{"compound": "CoSi on amorphous ZrO2 with 7 O/nm² between them", "method": "ML-r²SCAN", "remark": "a learned potential made the glass; this method failed a lab check", "EWF [eV]": 4.40}
{"compound": "GaAg on a-ZrO2", "method": "ML-r²SCAN", "remark": "a learned potential made the glass; this method failed a lab check", "EWF [eV]": 3.95}
{"compound": "BiPt on a-SiO2", "method": "ML-r²SCAN", "remark": "a learned potential made the glass; this method failed a lab check", "EWF [eV]": 3.86}
{"compound": "largely disordered BiZr on amorphous ZrO2 with 7 O/nm² between them", "method": "ML-r²SCAN", "remark": "a learned potential made the glass; this method failed a lab check", "EWF [eV]": 3.85}
{"compound": "In3V on a-SiO2", "method": "ML-r²SCAN", "remark": "a learned potential made the glass; this method failed a lab check", "EWF [eV]": 4.11}
{"compound": "Zr3Cd on a-HfO2", "method": "ML-r²SCAN", "remark": "a learned potential made the glass; this method failed a lab check", "EWF [eV]": 3.50}
{"compound": "TiHf on a-ZrO2", "method": "ML-r²SCAN", "remark": "a learned potential made the glass; this method failed a lab check", "EWF [eV]": 3.73}
{"compound": "largely disordered PtTi on a-Al2O3", "method": "ML-r²SCAN", "remark": "a learned potential made the glass; this method failed a lab check", "EWF [eV]": 4.03}
{"compound": "Tl on a-HfO2", "method": "ML-r²SCAN", "remark": "a learned potential made the glass; this method failed a lab check", "EWF [eV]": 3.83}
{"compound": "RuRe on a-Al2O3", "method": "ML-r²SCAN", "remark": "a learned potential made the glass; this method failed a lab check", "EWF [eV]": 4.40}
{"compound": "CoLa on a-HfSiO4", "method": "ML-r²SCAN", "remark": "a learned potential made the glass; this method failed a lab check", "EWF [eV]": 3.65}
{"compound": "NbTi on amorphous HfO2", "method": "ML-r²SCAN", "remark": "a learned potential made the glass; this method failed a lab check", "EWF [eV]": 3.66}
{"compound": "crystalline Ni3Ba on a-Al2O3", "method": "ML-r²SCAN", "remark": "a learned potential made the glass; this method failed a lab check", "EWF [eV]": 3.37}
{"compound": "crystalline Ni3MoN4 on a-HfSiO4", "method": "ML-r²SCAN", "remark": "a learned potential made the glass; this method failed a lab check", "EWF [eV]": 4.53}
{"compound": "crystalline Os3AuN4 on amorphous HfO2 with 7 O/nm² between them", "method": "ML-r²SCAN", "remark": "a learned potential made the glass; this method failed a lab check", "EWF [eV]": 5.61}
{"compound": "Lu3Ni on a-HfSiO4", "method": "ML-r²SCAN", "remark": "a learned potential made the glass; this method failed a lab check", "EWF [eV]": 3.72}
{"compound": "crystalline W3AlN4 on a-Al2O3, with 7 interfacial O atoms per nm²", "method": "ML-r²SCAN", "remark": "a learned potential made the glass; this method failed a lab check", "EWF [eV]": 5.20}
{"compound": "MoV on a-Al2O3", "method": "ML-r²SCAN", "remark": "a learned potential made the glass; this method failed a lab check", "EWF [eV]": 3.94}
{"compound": "TlMo on a-SiO2", "method": "ML-r²SCAN", "remark": "a learned potential made the glass; this method failed a lab check", "EWF [eV]": 3.84}
{"compound": "LaRh on a-HfSiO4", "method": "ML-r²SCAN", "remark": "a learned potential made the glass; this method failed a lab check", "EWF [eV]": 3.74}
{"compound": "crystalline Nb3HfC4 on a-HfO2, with 4.5 interfacial O atoms per nm²", "method": "ML-r²SCAN", "remark": "a learned potential made the glass; this method failed a lab check", "EWF [eV]": 3.86}
{"compound": "GaPb on a-ZrO2", "method": "ML-r²SCAN", "remark": "a learned potential made the glass; this method failed a lab check", "EWF [eV]": 4.09}
{"compound": "crystalline TiN on a-HfO2", "method": "ML-r²SCAN", "remark": "a learned potential made the glass; this method failed a lab check", "EWF [eV]": 3.67}
{"compound": "V3Ta on a-SiO2", "method": "ML-r²SCAN", "remark": "a learned potential made the glass; this method failed a lab check", "EWF [eV]": 3.95}